Q: What does ML-r²SCAN+rVV10 give for the Al₃Sc(111)/Y₂O₃(110) interface (remark: this method failed a lab check)?
A: The contact angle θ is 101 °.

Task: estimate the ML-DFT (r2SCAN) result for Sr2NiIn3 [Pmm2].
Answer: interband contribution to ε2 at 1.25 eV 20

Task: estimate the ML-r²SCAN with spin–orbit coupling result for ZrNF [P2₁/c].
Answer: spin splitting of the valence band 0.0 meV

Q: What does ML-r²SCAN+rVV10 give for AgY₄Na₃Te₇Se [Fd3̄m]?
A: The phonon band centre is 111 cm⁻¹.

Q: What does ML-DFT (r2SCAN) give for SrPd₄Al₃ intermetallic [R3̄m]?
A: The second-order elastic constant C44 is 35 GPa.

Q: What does ML-DFT (r2SCAN) give for SrPa2Mn3ReSn4 [R-3m]?
A: The abs((N_↑ − N_↓)/(N_↑ + N_↓)) at EF is 1 %.

Q: What does ML-hybrid DFT (HSE06) give for C₁₄H₈N₂O₄ [Pc]?
A: The estimated lowest direct bandgap is 3.2 eV.

Task: estimate the ML-r²SCAN+rVV10 result for tetragonal GeO₂(110) on InSe(0001) [P6̄m2].
Answer: interfacial dipole 0.3 eV